{"formula": "intermetallic TaRh2Pt", "sg": "P4/mmm", "case": "(102) slab", "xc": "an ML model of the study of adsorption in HSE06 (starting from r²SCAN's structures)", "CO adsorption energy (HSE06) [eV]": -2.13}
{"formula": "MnTi3S6", "sg": "R-3", "case": "(11-20) surface", "xc": "ML-r2SCAN", "r2SCAN-calculated adsorption energy E_ads for OH [eV]": -0.91}
{"formula": "BaCaPtGa", "sg": "P-3m1", "case": "(01-11) surface", "xc": "an ML model of the study of adsorption in HSE06+D4 (starting from r²SCAN's structures)", "hydrogen adsorption energy E_ads at the HSE06-D4 level [eV]": -0.56}
{"formula": "K2Pd2Pt2GaAs3", "sg": "C2", "case": "(010) slab", "xc": "an ML model of the study of adsorption in HSE06 (starting from r²SCAN's structures)", "HSE06-calculated carbon adsorption energy ΔE_C [eV]": 4.24}
{"formula": "Ge4SiO4TeSe5", "sg": "C2221", "case": "(310) surface", "xc": "ML-RPBE", "E_ads(C) from RPBE [eV]": 3.83}
{"formula": "silver bismuth selenide Ag7BiSe6", "sg": "R3", "case": "(02-21) slab", "xc": "ML-RPBE", "OH adsorption energy (RPBE) [eV]": 0.98}
{"formula": "lanthanum gallium telluride LaGaTe2", "sg": "R-3m", "case": "(0001) slab", "xc": "an ML model of the study of adsorption in HSE06 (starting from r²SCAN+rVV10's structures)", "HSE06-calculated sulfur adsorption energy ΔE_S [eV]": 0.44}
{"formula": "cobalt nickel beryllium germanide Co3Ni2BeGe3", "sg": "P63/mmc", "case": "(10-10) slab", "xc": "ML-RPBE", "E_ads(S) from RPBE [eV]": -1.20}
{"formula": "Sb6As2Se", "sg": "C2/m", "case": "(310) slab", "xc": "an ML model of the study of adsorption in HSE06+D4 (starting from r²SCAN's structures)", "E_ads of H2O (HSE06+D4) [eV]": -0.30}
{"formula": "Mn3AlN4", "sg": "P-43m", "case": "(111) surface", "xc": "ML-r2SCAN", "r²SCAN ΔE_ads(F) [eV]": -1.33}
{"formula": "Ta5Mn14Os7N10", "sg": "P-3m1", "case": "(0001) surface", "xc": "ML-r2SCAN", "r²SCAN ΔE_ads(O) [eV]": 0.04}
{"formula": "intermetallic MgRh2Zn2", "sg": "P4/mbm", "case": "(111) slab", "xc": "ML-r2SCAN", "r²SCAN ΔE_ads(F) [eV]": -1.31}
{"formula": "LaPt4In", "sg": "F-43m", "case": "(100) surface", "xc": "ML-RPBE", "CH3 adsorption energy (RPBE) [eV]": 0.74}
{"formula": "calcium tantalum nitride Ca2Ta3N6", "sg": "P-31m", "case": "(0001) slab", "xc": "ML-r2SCAN", "r²SCAN ΔE_ads(C) [eV]": 3.51}
{"formula": "W", "sg": "Pm-3n", "case": "(100) surface", "xc": "an ML model of the study of adsorption in HSE06+D4 (starting from r²SCAN's structures)", "hydrogen adsorption energy E_ads at the HSE06-D4 level [eV]": -1.14}
{"formula": "intermetallic Pd3Ag2Au4", "sg": "P-3m1", "case": "(0001) slab", "xc": "ML-r2SCAN", "r²SCAN ΔE_ads(O) [eV]": 2.56}
{"formula": "intermetallic Sc4Ru3Rh", "sg": "I4/mmm", "case": "(116) slab", "xc": "ML-RPBE", "E_ads(S) from RPBE [eV]": -2.85}
{"formula": "intermetallic CaMgGa4Rh4", "sg": "P-3m1", "case": "(01-12) slab", "xc": "ML-RPBE", "E_ads(O) from RPBE [eV]": -0.47}
{"formula": "yttrium tantalum germanide YTaGe", "sg": "P4/nmm", "case": "(001) slab", "xc": "an ML model of the study of adsorption in HSE06+D4 (starting from r²SCAN's structures)", "sulfur adsorption energy E_ads at the HSE06-D4 level [eV]": -2.76}
{"formula": "Ba6BiO8", "sg": "Fm-3m", "case": "(110) surface", "xc": "ML-RPBE", "E_ads(O) from RPBE [eV]": 1.50}
{"formula": "iron monoaluminide (FeAl)", "sg": "Pnma", "case": "(011) slab", "xc": "an ML model of the study of adsorption in HSE06+D4 (starting from r²SCAN's structures)", "E_ads of OH (HSE06+D4) [eV]": -1.42}
{"formula": "intermetallic In2NiHg", "sg": "Fm-3m", "case": "(110) slab", "xc": "ML-RPBE", "E_ads(O) from RPBE [eV]": 0.77}
{"formula": "Ru7GeAu8Br", "sg": "Pmmn", "case": "(001) slab", "xc": "ML-r2SCAN", "r²SCAN ΔE_ads(H) [eV]": -0.16}
{"formula": "hafnium zirconium nitride Hf3Zr6N", "sg": "Cmc21", "case": "(310) slab", "xc": "ML-RPBE", "E_ads(H) from RPBE [eV]": -1.08}
{"formula": "intermetallic Ni5Sc7", "sg": "R-3m", "case": "(0001) slab", "xc": "ML-r2SCAN", "r2SCAN-calculated adsorption energy E_ads for OH [eV]": -2.57}
{"formula": "Ce5MnAl3PdRu3Pt", "sg": "F-43m", "case": "(100) surface", "xc": "ML-r2SCAN", "r²SCAN ΔE_ads(H) [eV]": -0.72}
{"formula": "Li3Mn9Ga2Ir5Pd", "sg": "Pm-3m", "case": "(111) surface", "xc": "ML-RPBE", "E_ads(N) from RPBE [eV]": -0.60}
{"formula": "nickel platinum germanide NiPtGe2", "sg": "Pmn21", "case": "(010) slab", "xc": "ML-RPBE", "E_ads(H) from RPBE [eV]": -0.10}
{"formula": "Ni5GeSe2", "sg": "I4/mmm", "case": "(001) slab", "xc": "ML-RPBE", "E_ads(N) from RPBE [eV]": 2.54}
{"formula": "barium strontium bismuth nitride BaSr2BiN", "sg": "P4/mmm", "case": "(112) slab", "xc": "ML-RPBE", "CO adsorption energy (RPBE) [eV]": -1.22}
{"formula": "zirconium molybdenum nitride Zr7MoN8", "sg": "Fm-3m", "case": "(100) slab", "xc": "an ML model of the study of adsorption in HSE06 (starting from r²SCAN's structures)", "HSE06-calculated oxygen adsorption energy ΔE_O [eV]": -1.00}
{"formula": "cobalt monoaluminide (CoAl)", "sg": "Pnma", "case": "(011) slab", "xc": "ML-r2SCAN", "r²SCAN ΔE_ads(F) [eV]": -1.59}